Surrogate-model predictions

## I4/mcm Nb5Ge3(101) on Pbcn MgNb2O6(100)
ML-predicted r2SCAN+rVV10 results
remark: this method failed a lab check: work of separation
W$_{sep}$: 1.87 J m⁻²

## bcc W(110)/cubic PbTe(111) interface
ML-predicted r2SCAN+rVV10 results
remark: this method failed a lab check: work of separation
W$_{sep}$: 1.87 J m⁻²

## N-terminated Ta$_2$N($\bar{1}$2$\bar{1}$1) (ε-Fe2N type)–Fe(110) interface
ML-predicted r2SCAN+rVV10 results
remark: this method has passed no lab check, and failed one on pairs that react
W$_{sep}$: 3.81 J m⁻²

## P21/c La2SiO5(100) on I41/a SrMoO4(112)
ML-predicted r2SCAN+rVV10 results
W$_{sep}$: 1.26 J m⁻²

## I4/mmm Pt2Si(112) on P-6m2 MoC(10-10)
ML-predicted r2SCAN+rVV10 results
W$_{sep}$: 3.29 J m⁻²

## rhombohedral CaPtF$_6$(01$\bar{1}$2)/columbite MgNb$_2$O$_6$(100) interface
ML-predicted r2SCAN+rVV10 results
W$_{sep}$: 0.77 J m⁻²

## hexagonal TaB$_2$(0001)/tetragonal Co$_2$B(101) interface
ML-predicted r2SCAN+rVV10 results
W$_{sep}$: 5.31 J m⁻²

## hexagonal BaAgP(0001)/zinc-blende AlSb(111)B interface
ML-predicted r2SCAN+rVV10 results
W$_{sep}$: 1.38 J m⁻²

## fcc Pd(111)/hexagonal PtSn(10$\bar{1}$0) interface
ML-predicted r2SCAN+rVV10 results
W$_{sep}$: 2.82 J m⁻²

## C2/m Ta2Te3(20-1) on P-3m1 La2O3(0001)
ML-predicted r2SCAN+rVV10 results
remark: this method failed a lab check: work of separation
W$_{sep}$: 0.43 J m⁻²

## hexagonal Ti(0001)/tetragonal Ti$_3$Ge(110) interface
ML-predicted r2SCAN+rVV10 results
W$_{sep}$: 3.83 J m⁻²

## trigonal SiO$_2$(10$\bar{1}$0)/orthorhombic RuAs$_2$(010) interface
ML-predicted r2SCAN+rVV10 results
W$_{sep}$: 1.77 J m⁻²

## orthorhombic SrSn(001)/CsCl-type HoHg(100) interface
ML-predicted r2SCAN+rVV10 results
W$_{sep}$: 1.64 J m⁻²

## Pm-3m PrMg(100) on R-3m MgB9N(0001)
ML-predicted r2SCAN+rVV10 results
remark: this method failed a lab check: work of separation
W$_{sep}$: 2.45 J m⁻²

## C2/m Ni3Sn4(001) on I4/mcm Ta2Si(101)
ML-predicted r2SCAN+rVV10 results
W$_{sep}$: 2.82 J m⁻²

## ScB$_2$(10$\bar{1}$1) (aluminium diboride type)–K(110) interface
ML-predicted r2SCAN+rVV10 results
remark: this method has passed no lab check, and failed one on pairs that react
W$_{sep}$: 0.86 J m⁻²

## VSi-terminated V$_3$Si(001) (A15 type)–Ba(110) interface
ML-predicted r2SCAN+rVV10 results
remark: this method has passed no lab check, and failed one on pairs that react
W$_{sep}$: 2.02 J m⁻²

## P63/mmc Co(0001) on Cmc21 Rb2S3(110)
ML-predicted r2SCAN+rVV10 results
remark: this method failed a lab check: work of separation
W$_{sep}$: 1.03 J m⁻²

## CaTiO$_3$(100) (orthorhombic perovskite type)–Ag(111) interface
ML-predicted r2SCAN+rVV10 results
remark: this method failed a lab check: a work of adhesion's change between two substrates
W$_{sep}$: 0.7 J m⁻²

## cubic TiRu(100)/sulvanite-type Cu$_3$VSe$_4$(100) interface
ML-predicted r2SCAN+rVV10 results
remark: this method failed a lab check: work of separation
W$_{sep}$: 2.36 J m⁻²

## hexagonal MoN(10$\bar{1}$0)/orthorhombic LaRh(010) interface
ML-predicted r2SCAN+rVV10 results
W$_{sep}$: 2.48 J m⁻²

## Fm-3m TbTe(100) on P2/c ZnWO4(010)
ML-predicted r2SCAN+rVV10 results
remark: this method failed a lab check: work of separation
W$_{sep}$: 0.96 J m⁻²

## cubic SrTl(110)/tetragonal CuGaSe$_2$(110) interface
ML-predicted r2SCAN+rVV10 results
remark: this method failed a lab check: work of separation
W$_{sep}$: 1.28 J m⁻²

## Imm2 SrSi6N8(010) on R-3 CaMgC2O6(10-14)
ML-predicted r2SCAN+rVV10 results
W$_{sep}$: 1.64 J m⁻²

## orthorhombic RbO(011)/post-perovskite CaPtO$_3$(001) interface
ML-predicted r2SCAN+rVV10 results
W$_{sep}$: 0.81 J m⁻²

## tetragonal NbPd$_3$(101)/cubic Mo$_3$Si(110) interface
ML-predicted r2SCAN+rVV10 results
W$_{sep}$: 5.41 J m⁻²

## tetragonal Ti$_2$N(110)/orthorhombic SrGa$_2$Te$_4$(110) interface
ML-predicted r2SCAN+rVV10 results
remark: this method failed a lab check: work of separation
W$_{sep}$: 2.75 J m⁻²

## cubic CaO(100)/trirutile Bi$_2$MgO$_6$(110) interface
ML-predicted r2SCAN+rVV10 results
W$_{sep}$: 1.26 J m⁻²

## tetragonal CaHI(001)/trigonal CaMg$_2$N$_2$(10$\bar{1}$1) interface
ML-predicted r2SCAN+rVV10 results
W$_{sep}$: 0.26 J m⁻²

## rhombohedral PtTe(0001)/hexagonal Re(0001) interface
ML-predicted r2SCAN+rVV10 results
W$_{sep}$: 2.04 J m⁻²

## Fm-3m Ni(110) on I-43m Li3NbO4(110)
ML-predicted r2SCAN+rVV10 results
remark: this method failed a lab check: work of separation
W$_{sep}$: 1.13 J m⁻²

## tetragonal V$_5$Si$_3$(110)/cubic RbH(110) interface
ML-predicted r2SCAN+rVV10 results
remark: this method failed a lab check: work of separation
W$_{sep}$: 0.95 J m⁻²